{"formula": "YZnAsSe", "sg": "R-3m", "xc": "ML-DFT-r2SCAN", "κ_min [W m⁻¹ K⁻¹]": 0.497}
{"formula": "Al2In3Lu10Mg9Pd6", "sg": "#194", "xc": "ML-DFT-r2SCAN", "remark": "probably metallic, and in good metals electrons carry most of the heat", "κ_min [W m⁻¹ K⁻¹]": 0.588}
{"formula": "Ca4Ga5As", "sg": "Cm", "xc": "ML-DFT-r2SCAN", "remark": "probably metallic, and in good metals electrons carry most of the heat", "κ_min [W m⁻¹ K⁻¹]": 0.705}
{"formula": "LaPdAgZn", "sg": "R3m", "xc": "ML-DFT-r2SCAN", "remark": "probably metallic, and in good metals electrons carry most of the heat", "κ_min [W m⁻¹ K⁻¹]": 0.517}
{"formula": "Ca2PtBrN", "sg": "P4/mmm", "xc": "ML-DFT-r2SCAN", "remark": "probably metallic, and in good metals electrons carry most of the heat", "κ_min [W m⁻¹ K⁻¹]": 0.658}
{"formula": "Ba2CaSb2", "sg": "#164", "xc": "ML-r²SCAN+rVV10", "κ_min [W m⁻¹ K⁻¹]": 0.307}
{"formula": "Ca6Nb2Ga3Co16Ag9", "sg": "Amm2", "xc": "ML-DFT-r2SCAN", "remark": "probably metallic, and in good metals electrons carry most of the heat", "κ_min [W m⁻¹ K⁻¹]": 0.754}
{"formula": "Cr8Ga12La9Ni4", "sg": "#217", "xc": "ML-DFT-r2SCAN", "remark": "probably metallic, and in good metals electrons carry most of the heat", "κ_min [W m⁻¹ K⁻¹]": 0.695}
{"formula": "Al3Ge", "sg": "#55", "xc": "ML-DFT-r2SCAN", "remark": "probably metallic, and in good metals electrons carry most of the heat", "κ_min [W m⁻¹ K⁻¹]": 0.91}
{"formula": "Ir2HfAl", "sg": "P4/mmm", "xc": "ML-DFT-r2SCAN", "remark": "probably metallic, and in good metals electrons carry most of the heat", "κ_min [W m⁻¹ K⁻¹]": 0.91}
{"formula": "Al8CoCu2Ga2Hf5", "sg": "#164", "xc": "ML-DFT-r2SCAN", "remark": "probably metallic, and in good metals electrons carry most of the heat", "κ_min [W m⁻¹ K⁻¹]": 1.04}
{"formula": "La6Pd2PtS3Se3", "sg": "#12", "xc": "ML-DFT-r2SCAN", "remark": "probably metallic, and in good metals electrons carry most of the heat", "κ_min [W m⁻¹ K⁻¹]": 0.507}
{"formula": "Cu2Pd2STe2", "sg": "#12", "xc": "ML-r²SCAN+rVV10", "remark": "probably metallic, and in good metals electrons carry most of the heat", "κ_min [W m⁻¹ K⁻¹]": 0.518}
{"formula": "BaMnMo2O6", "sg": "#63", "xc": "ML-DFT-r2SCAN", "κ_min [W m⁻¹ K⁻¹]": 1.09}
{"formula": "TiW3Ga2C2", "sg": "Cmc21", "xc": "ML-DFT-r2SCAN", "remark": "probably metallic, and in good metals electrons carry most of the heat", "κ_min [W m⁻¹ K⁻¹]": 1.19}
{"formula": "Rb2LiCu3Cl9", "sg": "P21/c", "xc": "ML-DFT-r2SCAN", "κ_min [W m⁻¹ K⁻¹]": 0.460}
{"formula": "Ba2Cu3Ir4Ti", "sg": "#115", "xc": "ML-DFT-r2SCAN", "remark": "probably metallic, and in good metals electrons carry most of the heat", "κ_min [W m⁻¹ K⁻¹]": 0.589}
{"formula": "Ba4Cu3Ge", "sg": "#25", "xc": "ML-DFT-r2SCAN", "remark": "probably metallic, and in good metals electrons carry most of the heat", "κ_min [W m⁻¹ K⁻¹]": 0.299}
{"formula": "CaMgO7P2", "sg": "#14", "xc": "ML-DFT-r2SCAN", "κ_min [W m⁻¹ K⁻¹]": 1.58}
{"formula": "TiTa4S8", "sg": "P63/mmc", "xc": "ML-DFT-r2SCAN", "remark": "probably metallic, and in good metals electrons carry most of the heat", "κ_min [W m⁻¹ K⁻¹]": 0.89}
{"formula": "Mo31O48Sb", "sg": "#146", "xc": "ML-r²SCAN+U", "κ_min [W m⁻¹ K⁻¹]": 1.29}
{"formula": "AuPd4Tm", "sg": "#65", "xc": "ML-DFT-r2SCAN", "remark": "probably metallic, and in good metals electrons carry most of the heat", "κ_min [W m⁻¹ K⁻¹]": 0.704}
{"formula": "Ag4CoIrS2", "sg": "#154", "xc": "ML-r²SCAN+rVV10", "remark": "probably metallic, and in good metals electrons carry most of the heat", "κ_min [W m⁻¹ K⁻¹]": 0.592}
{"formula": "LaCsO3", "sg": "Pbcm", "xc": "ML-DFT-r2SCAN", "κ_min [W m⁻¹ K⁻¹]": 0.650}
{"formula": "Ti3SiS4", "sg": "Amm2", "xc": "ML-DFT-r2SCAN", "remark": "probably metallic, and in good metals electrons carry most of the heat", "κ_min [W m⁻¹ K⁻¹]": 1.37}
{"formula": "MoRh3V2", "sg": "#123", "xc": "ML-DFT-r2SCAN", "remark": "probably metallic, and in good metals electrons carry most of the heat", "κ_min [W m⁻¹ K⁻¹]": 1.28}
{"formula": "C15Hf6Lu4Y6", "sg": "#164", "xc": "ML-DFT-r2SCAN", "remark": "probably metallic, and in good metals electrons carry most of the heat", "κ_min [W m⁻¹ K⁻¹]": 1.09}
{"formula": "As3Zn4Zr", "sg": "#123", "xc": "ML-DFT-r2SCAN", "remark": "probably metallic, and in good metals electrons carry most of the heat", "κ_min [W m⁻¹ K⁻¹]": 0.718}
{"formula": "Cu4Ge6Zr3", "sg": "#139", "xc": "ML-DFT-r2SCAN", "remark": "probably metallic, and in good metals electrons carry most of the heat", "κ_min [W m⁻¹ K⁻¹]": 1.03}
{"formula": "Ba2IrRhZr4", "sg": "#38", "xc": "ML-DFT-r2SCAN", "remark": "probably metallic, and in good metals electrons carry most of the heat", "κ_min [W m⁻¹ K⁻¹]": 0.442}
{"formula": "Cu2F2O4Sr3", "sg": "#139", "xc": "ML-DFT-r2SCAN", "κ_min [W m⁻¹ K⁻¹]": 1.17}
{"formula": "As2MgSn", "sg": "#115", "xc": "ML-r²SCAN+rVV10", "κ_min [W m⁻¹ K⁻¹]": 0.564}